Surrogate-model predictions

{"formula": "α-quartz SiO2", "sg": "P3221", "case": "calcium substituting for silicon beside carbon at a silicon site", "xc": "ML-predicted HSE06", "binding energy (positive if they attract) (Fermi level at the conduction band's bottom) [eV]": 0.8}
{"formula": "wurtzite GaN", "case": "Fe_i interstitial beside a F interstitial", "xc": "estimated HSE06", "defect-pair binding energy for F_i(-1) + Fe_i(+2) → F_i–Fe_i(+1) [eV]": 1.59}
{"formula": "sapphire (Al2O3)", "case": "single Cr interstitial in the first coordination shell of the Hf_Al substitutional defect", "xc": "surrogate HSE06", "neutral-state association energy [eV]": 1.49}
{"formula": "molybdenite (MoS2)", "sg": "P63/mmc", "case": "complex of substitutional Cl on the S sublattice and a Li_Mo substitution", "xc": "ML-estimated HSE06", "binding energy, neutral complex from neutral partners [eV]": 2.26}
{"formula": "HfZrO4", "sg": "Pc", "case": "Ga_Hf-Sb_Hf complex, an ordered alloy", "xc": "surrogate HSE06", "binding energy associated with Ga_Hf(0) + Sb_Hf(+1) → Ga_Hf–Sb_Hf(+1) [eV]": 0.21}
{"formula": "hafnon (HfSiO4)", "case": "nearest-neighbor pair of an Y_Hf substitution and lutetium on the silicon site", "xc": "ML-predicted HSE06", "remark": "shallow levels aren't counted", "charge transition level (-1/-2) below the conduction band minimum [eV]": 5.72}
{"formula": "4H-SiC", "case": "substitutional Ga on the C sublattice next to In on the C site", "xc": "ML-HSE06", "equilibrium binding energy at the valence band's top [eV]": 0.53}
{"formula": "β-Ga2O3", "case": "La on Ga's site next to Re on Ga's site", "xc": "surrogate HSE06", "remark": "shallow levels aren't counted", "E(+3/+2) − E_VBM [eV]": 1.46}
{"formula": "HfO2", "case": "diffusing Pd interstitials, q = 0, monoclinic", "xc": "ML-estimated r2SCAN", "migration barrier [eV]": 2.34}
{"formula": "diamond cubic Si", "case": "Cl_i defect paired with Cr at an interstitial site at nearest-neighbour distance", "xc": "estimated HSE06", "energy released by the reaction Cl_i(0) + Cr_i(+1) → Cl_i–Cr_i(+1) [eV]": 0.93}
{"formula": "cassiterite (SnO2)", "case": "Y on the Sn sublattice in the first coordination shell of the Si_Sn substitutional defect", "xc": "estimated HSE06", "remark": "shallow levels aren't counted", "E(+1/0) − E_VBM [eV]": 0.57}
{"formula": "crystalline InGaZnO4, with Ga and Zn ordered in rows", "case": "Ta-on-Zn substitution in the first coordination shell of Ge on the Ga sublattice", "xc": "estimated HSE06", "remark": "shallow levels aren't counted", "transition level for +4/+3 relative to the VBM [eV]": 2.15}
{"formula": "Si3N4", "sg": "P63/m", "case": "interstitial Sn diffusion, β-phase, charge +4", "xc": "surrogate HSE06", "rate-limiting migration barrier [eV]": 0.6}
{"formula": "La2O3", "sg": "P-3m1", "case": "Br on interstitial sites in charge state +1, hexagonal", "xc": "ML-predicted r2SCAN", "migration barrier [eV]": 1.05}
{"formula": "zinc-blende ZnSe", "case": "nearest-neighbour pair of the F_Se substitutional defect and an interstitial Li atom", "xc": "surrogate HSE06", "binding energy (positive if they attract) (F_Se(+1) + Li_i(+1) → F_Se–Li_i(+2)) [eV]": -0.18}
{"formula": "zircon, ZrSiO4", "case": "nearest-neighbour pair of the As_O substitutional defect and an extra Co atom between lattice sites", "xc": "ML-estimated HSE06", "remark": "shallow levels aren't counted", "transition level below conduction band (+4/+3) [eV]": 5.17}
{"formula": "cubic In2O3", "case": "V_In defect paired with one Se atom in place of a host O atom at nearest-neighbour distance", "xc": "ML-HSE06", "pair binding energy at total charge +3 [eV]": 5.55}
{"formula": "Ge", "case": "Sn_Ge–V_Ge complex in charge state 0, diamond-cubic", "xc": "ML-predicted HSE06", "diffusion barrier [eV]": 1.08}
{"formula": "GeO2", "sg": "P3121", "case": "interstitial As diffusion, α-quartz, charge +1", "xc": "estimated r2SCAN", "kinetic barrier to long-range diffusion [eV]": 0.82}
{"formula": "MgO", "sg": "Fm-3m", "case": "Nb_Mg-Fe_i pair", "xc": "surrogate HSE06", "charge-neutral pair binding energy [eV]": 0.75}
{"formula": "orthorhombic Si2N2O", "case": "one Sc atom in place of a host Si atom immediately neighbouring the K_i defect", "xc": "surrogate HSE06", "binding energy in the neutral charge state [eV]": 6.24}
{"formula": "bulk hexagonal BN", "case": "Ca on B's site next to La on B's site", "xc": "ML-HSE06", "remark": "shallow levels aren't counted", "thermodynamic +3/+2 level above the valence band [eV]": 0.09}
{"formula": "rock-salt TiC", "case": "Pd_C-V_C pair", "xc": "ML-r2SCAN", "hopping barrier for long-range diffusion [eV]": 4.45}
{"formula": "cubic CaF2", "case": "nearest-neighbour pair of the Ti_Ca substitutional defect and substitutional Zr on the Ca site", "xc": "estimated HSE06", "remark": "shallow levels aren't counted", "+4/+3 level relative to the VBM [eV]": 3.56}